Estimated by a model fitted to DFT

Within ML-predicted r²SCAN+rVV10, Pm-3m NbRh3(110) on P4/mmm FePd(101) is found to have a work of separation (WoS) of 4.04 J/m^2.

Within ML-predicted r²SCAN+rVV10, the tetragonal In(101)/hexagonal Ta<sub>4</sub>AlC<sub>3</sub>(0001) interface is found to have a work of separation (WoS) of 3.02 J/m^2.